Machine-learning estimates, not calculations

Task: estimate the ML-DFT-HSE06 result for K on Hf's site next to La on Hf's site in monoclinic HfO2 (P21/c).
Answer: complex binding energy ((K(Hf)-La(Hf))²⁻ formed from K(Hf)¹⁻ + La(Hf)¹⁻, energy cost of separating the pair) 0.4 eV